ML-r²SCAN on a learned potential's paths predicts that Ir migration by the interstitial mechanism in Ir4Fe3Ge (Pmmm) (path: the easiest) has an E_mig of 0.79 eV.
ML-r²SCAN on a learned potential's paths predicts that K hopping between interstitial positions in KTa3O8 (No. 15) (ion charge: 1, path: the easiest) has an E_mig of 1.02 eV.
ML-r²SCAN+rVV10 on a learned potential's paths predicts that Au vacancy migration in gold monoselenide (AuSe) (No. 154) (ion charge: 2, path: the easiest) has an E_mig of 0.67 eV.
ML-r²SCAN on a learned potential's paths predicts that Sc hopping between interstitial positions in Sc10CuP3S6 (No. 127) (path: the easiest) has an E_mig of 1.13 eV.
ML-r²SCAN on a learned potential's paths predicts that N migration by the interstitial mechanism in CsHf3N4 (P63/mmc) (path: the easiest) has an E_mig of 1.16 eV.
ML-HSE06 on a learned potential's paths gives Si hopping between interstitial positions in Cr11Si24Te (No. 22) (ion charge: 1, path: the easiest) an E_mig of 0.88 eV.
ML-r²SCAN on a learned potential's paths predicts that As vacancy migration in TiW7As2 (No. 51) (path: the easiest) has an E_mig of 2.22 eV.
ML-r²SCAN+rVV10 on a learned potential's paths predicts that S migration by the vacancy mechanism in As2Se2S (R-3m) (charge: -2, path: the easiest) has an E_mig of 0.84 eV.
ML-HSE06 on a learned potential's paths gives Cd migration by the vacancy mechanism in HgCd3Se4 (P-4m2) (charge: 1, path: the easiest) an E_mig of 0.90 eV.
ML-r²SCAN+rVV10 on a learned potential's paths predicts that Cd hopping between interstitial positions in HgCd3Te4 (No. 215) (ion charge: 2, path: the easiest) has an E_mig of 0.58 eV.
ML-r²SCAN on a learned potential's paths predicts that Ca migration by the vacancy mechanism in CaGe2O5 (Cmcm) (charge: 2, path: the easiest) has an E_mig of 1.84 eV.
ML-r²SCAN+U on a learned potential's paths predicts that Cr migration by the vacancy mechanism in Li3Cr2SbO7 (P-3) (charge: 3, path: the easiest) has an E_mig of 2.74 eV.
ML-r²SCAN on a learned potential's paths gives Li migration by the vacancy mechanism in Li2Cu(NO3)4 (P21/c) (charge: 1, path: the easiest) an E_mig of 0.63 eV.
ML-r²SCAN on a learned potential's paths gives Tc vacancy migration in Ge2TcO6 (No. 60) (ion charge: 3, path: the easiest) an E_mig of 3.44 eV.
ML-HSE06 on a learned potential's paths predicts that H migration by the vacancy mechanism in C14H28N2O8 (P-1) (charge: 2, path: the easiest) has an E_mig of 0.57 eV.
ML-HSE06 on a learned potential's paths predicts that Ge migration by the interstitial mechanism in Ni3GeO5 (P-1) (charge: 3, path: the easiest) has an E_mig of 1.08 eV.
ML-r²SCAN on a learned potential's paths predicts that Ru hopping between interstitial positions in Ru2MnSi (No. 225) (path: the easiest) has an E_mig of 0.50 eV.
ML-r²SCAN on a learned potential's paths gives O vacancy migration in strontium orthostannate (Sr2SnO4) (No. 139) (ion charge: -2, path: the easiest) an E_mig of 0.47 eV.
ML-HSE06 on a learned potential's paths gives Ag vacancy migration in cubic silver phosphate (ion charge: 1, path: the easiest) an E_mig of 0.03 eV.
ML-HSE06 on a learned potential's paths predicts that Pb hopping between interstitial positions in Cs3NaPb4 (No. 63) (path: the easiest) has an E_mig of 0.39 eV.
ML-r²SCAN on a learned potential's paths gives Ac migration by the vacancy mechanism in AcVO4 (I41/amd) (charge: 3, path: the easiest) an E_mig of 2.04 eV.
ML-r²SCAN+U on a learned potential's paths gives Nb vacancy migration in BiZnNbO6 (No. 148) (ion charge: 2, path: the easiest) an E_mig of 2.64 eV.
ML-r²SCAN on a learned potential's paths predicts that B vacancy migration in niobium monoboride (NbB) (No. 141) (path: the easiest) has an E_mig of 1.80 eV.
ML-r²SCAN+rVV10 on a learned potential's paths predicts that Na hopping between interstitial positions in Na5InTe3 (No. 62) (ion charge: 1, path: the easiest) has an E_mig of 0.29 eV.
ML-r²SCAN on a learned potential's paths gives O vacancy migration in Ga3Sc5O12 (No. 230) (ion charge: -2, path: the easiest) an E_mig of 0.73 eV.
ML-r²SCAN on a learned potential's paths gives B vacancy migration in CrB-type tantalum monoboride (path: the easiest) an E_mig of 1.57 eV.
ML-HSE06 on a learned potential's paths gives F vacancy migration in Ba2Mn2OSe2F2 (No. 139) (ion charge: -1, path: the easiest) an E_mig of 0.49 eV.
ML-r²SCAN on a learned potential's paths predicts that O vacancy migration in CH4O2N2 (No. 19) (ion charge: -2, path: the easiest) has an E_mig of 0.98 eV.
ML-r²SCAN on a learned potential's paths predicts that O vacancy migration in Tc(CO)3(OH)·H2O (No. 82) (ion charge: -2, path: the easiest) has an E_mig of 0.83 eV.
ML-HSE06 on a learned potential's paths gives O migration by the vacancy mechanism in Fe7Co21Rh4O48 (C2/c) (charge: -2, path: the easiest) an E_mig of 1.75 eV.
ML-r²SCAN on a learned potential's paths predicts that Sn migration by the vacancy mechanism in Sn (Fm-3m) (path: the easiest) has an E_mig of 0.17 eV.
ML-r²SCAN on a learned potential's paths gives Zr vacancy migration in zirconium (Zr) (No. 194) (path: the easiest) an E_mig of 0.53 eV.